Machine-learning estimates, not calculations

estimated HSE06 run on m-HfO2, Lu atom occupying a Hf site paired with an extra, interstitial Hf atom finished: binding energy for all-neutral constituents = 4.92 eV